Calculated results with some random noise added

approximate r2SCAN run on zircon, ZrSiO4, interstitial N with charge -3 finished: migration barrier (in all three dimensions) = 1.31 eV
approximate HSE06 run on LiTaO3, Al_int with charge +3, rhombohedral finished: hopping barrier for long-range diffusion (within the (0 0 1) plane) = 2.31 eV
approximate HSE06 run on silicon, interstitial Mg with charge +2 finished: diffusion barrier (in all three dimensions) = 1.44 eV
approximate r2SCAN run on SnO, S_O + V_O complex with charge +2, tetragonal finished: rate-limiting migration barrier (within the (0 0 1) plane) = 0.81 eV
approximate r2SCAN run on SiC [P63mc], Be migration by the interstitial mechanism, 4H, charge +2 finished: migration barrier (within the (0 0 1) plane) = 1.19 eV
approximate r2SCAN run on YF3, interstitially diffusing O [-2], orthorhombic finished: migration enthalpy (within the (1 0 0) plane) = 1.14 eV
approximate r2SCAN run on zinc-blende InP, interstitial Ti in charge state +2, unpaired electrons: 2 finished: diffusion barrier (in all three dimensions) = 1.47 eV
approximate r2SCAN run on AlN [P63mc], Hf on the Al site paired with a Al vacancy in charge state -2, wurtzite finished: migration barrier (in all three dimensions) = 2.94 eV
approximate r2SCAN run on Ta, interstitially diffusing F, bcc finished: rate-limiting migration barrier (in all three dimensions) = 0.7 eV
approximate r2SCAN run on ZrN, Ni substituting Zr and migrating via a Zr vacancy, rock-salt finished: migration barrier (in all three dimensions) = 2.66 eV
approximate r2SCAN run on β-Ga2O3, diffusing Cu interstitials with charge +1 finished: migration barrier (along [0 1 0]) = 0.27 eV
approximate r2SCAN run on ZrO2, Ru interstitial [+4], monoclinic, unpaired electrons: 2 finished: rate-limiting migration barrier (along [1 0 1]) = 2.42 eV
approximate r2SCAN run on GaP, Mg on the Ga site paired with a Ga vacancy in the -4 charge state, zinc-blende (remark: The guest and the vacancy have formal charges of one sign, so they may repel, and be kept together only by the definition; In r2SCAN a form with the empty site further from the guest, or the host further rearranged, lies up to 0.3 eV below the lowest compact form; The r2SCAN search in 216 sites also met a path whose top is at only about 1.8 eV) finished: migration barrier (in all three dimensions) = 2.21 eV
approximate r2SCAN run on bulk 2H-WS2, Li(i), q = +1 finished: migration barrier (within the (0 0 1) plane) = 0.15 eV
approximate r2SCAN run on GaAs, 0 state of interstitial Pt, zinc-blende finished: long-range migration barrier (in all three dimensions) = 0.63 eV
approximate r2SCAN run on θ-Al2O3, Ge on interstitial sites [+4] (remark: In r2SCAN a form with the displaced host atom further from the guest, or the host further rearranged, lies up to 0.2 eV below the lowest compact form) finished: diffusion barrier (along [0 1 0]) = 1.68 eV